radium titanium oxide (RaTi2O5) [Pnma, #62], native O interstitial (O_{i}), at the chemical potential limit most favorable to the defect
functional: ML-r2SCAN with HSE06 band edges
remark: further charges may be stable
defect formation energy at the valence band maximum (q = +2): 0.16 eV

erbium technetium silicide (ErTc4Si2) [Cmmm, #65]
functional: ML-DFT-r2SCAN
reflectivity at 633 nm: 50.8 %

NaNi2GaO4 [I-42m]
functional: ML-DFT-r2SCAN
zero-point energy: 64.3 meV per atom

Al2GeMgO6 [C2/c, #15]
functional: ML-DFT-r2SCAN
maximum longitudinal phonon frequency at the Gamma point: 991 1/cm

Ru4IrNi2 intermetallic [R-3m, #166]
functional: ML-DFT-r2SCAN
imaginary part of the interband dielectric function at 2 eV: 40.0

ordered Sc3AsSe1.5S0.5 [C2/m, #12]
functional: ML-DFT-r2SCAN
reflectivity at 450 nm: 26.5 %

indium iron oxide (InFe7O12) [P-1, #2], H interstitial (H_{i})
functional: ML-r2SCAN with HSE06 band edges
remark: further charges may be stable
(+/0) level's depth below the conduction band minimum: 0.49 eV

strontium platinum silicide (SrPt5Si12) [C2/m, #12]
functional: ML-DFT-r2SCAN
lowest free-carrier plasma energy: 1.54 eV

Fe2Cu9Ni3Pd10 [Immm]
functional: ML-DFT-r2SCAN
absorption cross section per unit volume of a small sphere in water from 400 to 700 nm: 16.1 μm²/μm³

CsBeInF6 [P21/m]
functional: ML-DFT-r2SCAN
density of states effective mass of holes: 17.0 m0

Sc2RhZn16 intermetallic [R3m, #160]
functional: ML-DFT-r2SCAN
vl: 4.85 km/s

CsKS2SiTe [C2/m, #12]
functional: ML-r2SCAN and r2SCAN+rVV10
double refraction: 0.244